Estimated by a model fitted to DFT

{"compound": "Cu(111)/Zn2V2O7(111)", "method": "ML-estimated r²SCAN+rVV10", "remark": "this method failed a lab check: work of separation", "work of separation [J m⁻²]": 1.08}